ML-r2SCAN gives amorphous Si71Y19Al10 oxide (remark: a learned potential made the glass) a formation energy of -3.09 eV/atom. ML-RPBE predicts that a (111)-oriented surface of cubic Ag3Co2Al intermetallic [Fd-3m] has an adsorption energy of OH by RPBE of -0.32 eV. ML-r2SCAN predicts that crystalline W3TlN4 on top of a-Al2O3, with 4.5 interfacial O atoms per nm² (remark: a learned potential made the glass; this method failed a lab check) has an effective work function of 4.90 eV. ML-r²SCAN+rVV10 gives Fm-3m CdO(100) on Im-3m W(110) (remark: this method failed a lab check) a work of separation of 2.83 J/m².